Approximate values from a learned model for known or invented materials (not simulated directly)

Sr3Ga3NbSi2S14 (P321) / ML-r²SCAN / distance to the next valence band 0.008 eV
Sr2Ca2Ti4PtSe2O17 (P2_1/c) / ML-r²SCAN / distance to the next valence band 0.003 eV
RbLuMgS3 (rubidium lutetium magnesium sulfide) (Cmcm) / ML-r2SCAN+rVV10 / distance to the next valence band 0.003 eV
H2FeF8 (C2/m) / ML-r²SCAN / distance to the next valence band 0.080 eV
Cs2LiGdI6 (cesium lithium gadolinium iodide) (Fm-3m) / ML-r2SCAN+rVV10 / distance to the next valence band 0.002 eV
SrCaHgN2 (strontium calcium mercury nitride) (Cmc2_1) / ML-r2SCAN+rVV10 / distance to the next valence band 0.010 eV
PbY2S4 (Pnma) / ML-r²SCAN / distance to the next valence band 0.000 eV
Cr6H3Li2N3O7 (P2_1) / ML-r2SCAN+rVV10 / distance to the next valence band 0.004 eV
RbIn(BF4)F2 (P1) / ML-r²SCAN / distance to the next valence band 1.984 eV
Ca2La3Ta3O14 (R-3m) / ML-r²SCAN / distance to the next valence band 0.007 eV
Zn2OTe (P2_1) / ML-r2SCAN+rVV10 / distance to the next valence band 0.159 eV
ordered Al0.5In1.5TlAg3Se6 (P-1) / ML-r2SCAN+rVV10 / distance to the next valence band 0.021 eV
B4H4N4Cl2 (P2_1/c) / ML-r2SCAN+rVV10 / distance to the next valence band 0.002 eV
Fr2TlHfOF5 (I4mm) / ML-r²SCAN / distance to the next valence band 0.913 eV
Y2ScSbO7 (Imma) / ML-r²SCAN / distance to the next valence band 0.263 eV
BeSO3 (P2_1/c) / ML-r²SCAN / distance to the next valence band 0.001 eV